Estimated by a model fitted to DFT

Co2FeSi(111) (Fm-3m)/ScAlN2(110) (Pmc2_1) [wurtzite (10-10)] interface by ML-predicted r²SCAN+rVV10 (remark: this method failed a lab check: work of separation) => interface separation energy 2.69 J/m²
Zr2InN(0001) (P6_3/mmc)/BaSnF6(11-20) (R-3) interface by ML-predicted r²SCAN+rVV10 (remark: this method failed a lab check: work of separation) => interface separation energy 3.16 J/m²
NiSb2(101) (Pnnm)/PtGe2(110) (Pnnm) interface by ML-predicted r²SCAN+rVV10 => interface separation energy 1.35 J/m²
CuAl2(110) (I4/mcm)/SiO2(10-10) (P3_221) interface by ML-predicted r²SCAN+rVV10 (remark: this method failed a lab check: work of separation) => interface separation energy 2.47 J/m²
CsH(100) (Fm-3m)/ZrS2(0001) (P-3m1) interface by ML-predicted r²SCAN+rVV10 => interface separation energy 0.36 J/m²
OsSb2(101) (Pnnm)/KO(010) (Cmce) interface by ML-predicted r²SCAN+rVV10 => interface separation energy 0.87 J/m²
P4mm BaTiO3(100) on C2/m Al2O3(100) by ML-predicted r²SCAN+rVV10 => interface separation energy 2.05 J/m²
NiSi(210) (MnP structure) covered by Pb(111) by ML-predicted r²SCAN+rVV10 (remark: this method has passed no lab check, and failed one on pairs that react) => work of interfacial separation per unit area 1.58 J/m²
SrHg(110) (Pm-3m)/CaF2(110) (Fm-3m) interface by ML-predicted r²SCAN+rVV10 (remark: this method failed a lab check: work of separation) => interface separation energy 1.15 J/m²
Fe(110) (Im-3m)/BAs(110) (F-43m) interface by ML-predicted r²SCAN+rVV10 (remark: this method failed a lab check: work of separation) => interface separation energy 2.98 J/m²
R-3m LiPb(11-20) on C2/m TiO(201) by ML-predicted r²SCAN+rVV10 => interface separation energy 1.52 J/m²
YIr2(100) (Fd-3m)/Pd(110) (Fm-3m) interface by ML-predicted r²SCAN+rVV10 => interface separation energy 4.34 J/m²
Zr5Al3C(10-10) (P6_3/mcm)/Nb5Se4(110) (I4/m) interface by ML-predicted r²SCAN+rVV10 => interface separation energy 1.91 J/m²
IrO2(100) (P4_2/mnm)/CaGe2O5(010) (P-1) interface by ML-predicted r²SCAN+rVV10 (remark: this method failed a lab check: work of separation) => interface separation energy 1.62 J/m²
TiB2(10-12) (P6/mmm)/PbSe(111) (Fm-3m) interface by ML-predicted r²SCAN+rVV10 (remark: this method failed a lab check: work of separation) => interface separation energy 2.18 J/m²
Pnma SrNbO3(100) on F-43m ZnSe(110) by ML-predicted r²SCAN+rVV10 (remark: this method failed a lab check: work of separation) => interface separation energy 1.03 J/m²